CsN3Pa2S3Th [#12] was studied in ML-r²SCAN+rVV10, where its enthalpy of formation equals -1.99 eV per atom.

Within ML-DFT (r2SCAN), Ca2S4Te [#5] is found to have an enthalpy of formation of -1.33 eV per atom.